Neural-network predictions for materials that may not exist (not first-principles results)

With ML-HSE06, we obtain for YOF (yttrium oxyfluoride) (R$\bar{3}$m, rhombohedral) an electronic permittivity of 3.09.
With ML-r²SCAN, we obtain for ordered Mg$_{0.5}$Hg$_{0.5}$BeS$_2$ (I$\bar{4}$2m, tetragonal) an electronic permittivity by r2SCAN of 5.40.